Properties predicted by machine learning for possibly hypothetical materials.

[ML-r2SCAN] triclinic TiLi2N2 in P-1: static relative permittivity = 13.7
[ML-r2SCAN] monoclinic NiSb2 in P2_1/c, (1 0 2) surface: workfunction = 4.60 eV
[ML-r2SCAN+rVV10 with HSE06 band edges] F-43m BP(110)/P2_1/c Ba2TiO4(001) junction: valence band offset ΔE_v (positive if lower in Ba2TiO4) = 0.72 eV
[ML-r2SCAN] orthorhombic Cu7In5Zn18Sc3Zr4 in Amm2, (1 0 0) surface: workfunction = 4.24 eV